Estimated by a model fitted to DFT

## P63/mmc Hf3Al3C5(0001) on I4/mmm Gd2BiO2(101)
ML-r2SCAN+rVV10 results
work of interfacial separation: 1.97 J/m²

## I4/mmm VNi3(001) covered by Fm-3m Pt(111)
ML-r2SCAN+rVV10 results
work of interfacial separation: 5.84 J/m²

## C2/m Y2Si2O7(110) covered by Cmcm TiSi2(021)
ML-r2SCAN+rVV10 results
remark: this method failed a lab check: work of separation
work of interfacial separation: 0.88 J/m²

## Fm-3m NaI(100) covered by Pm-3m VRh3(111)
ML-r2SCAN+rVV10 results
remark: this method failed a lab check: work of separation
work of interfacial separation: 0.74 J/m²

## Fd-3m Si(110) covered by Im-3m Ta(100)
ML-r2SCAN+rVV10 results
remark: this method failed a lab check: work of separation
work of interfacial separation: 4.36 J/m²

## P-42_1m BaS3(101) covered by Fm-3m Ir(100)
ML-r2SCAN+rVV10 results
remark: this method failed a lab check: work of separation
work of interfacial separation: 2.28 J/m²

## R-3m KErTe2(10-14) covered by Pm-3m Ni3Ge(111)
ML-r2SCAN+rVV10 results
remark: this method failed a lab check: work of separation
work of interfacial separation: 1.24 J/m²

## Fm-3m Li2O(111) on P-3m1 ZrSe2(0001)
ML-r2SCAN+rVV10 results
work of interfacial separation: 0.35 J/m²

## Fm-3m Rh2P(111) covered by P-31c Ti6O(0001)
ML-r2SCAN+rVV10 results
work of interfacial separation: 4.44 J/m²

## Pm-3m TlCl(100) covered by I-42m NiSi3P4(100)
ML-r2SCAN+rVV10 results
work of interfacial separation: 0.27 J/m²

## I4/mmm Sr2ZnN2(001) covered by I-42d ZnGeP2(100)
ML-r2SCAN+rVV10 results
work of interfacial separation: 1.35 J/m²

## P6_3mc Ru7B3(10-10) covered by C2/c Cu6Sn5(100)
ML-r2SCAN+rVV10 results
work of interfacial separation: 3.34 J/m²

## P-62m Pt2Ge(10-10) covered by I4_1md NbAs(001)
ML-r2SCAN+rVV10 results
work of interfacial separation: 4.36 J/m²

## P-3m1 Sm2O2Se(01-11) covered by Fddd TiSi2(111)
ML-r2SCAN+rVV10 results
remark: this method failed a lab check: work of separation
work of interfacial separation: 0.97 J/m²

## C2/m HgCdO2(100) covered by Pnma Ni3B(001)
ML-r2SCAN+rVV10 results
remark: this method failed a lab check: work of separation
work of interfacial separation: 1.94 J/m²

## R-3 CaPtF6(01-12) covered by I-42d CuGaS2(110)
ML-r2SCAN+rVV10 results
work of interfacial separation: 0.52 J/m²